Estimated by a model fitted to DFT

compound  method  remark  ideal work of separation [J/m²]
L21 Co<sub>2</sub>FeSi (110)/monoclinic Cu<sub>2</sub>SnS<sub>3</sub> (010) stack  ML-predicted r2SCAN+rVV10  this method failed a lab check: work of separation  2.5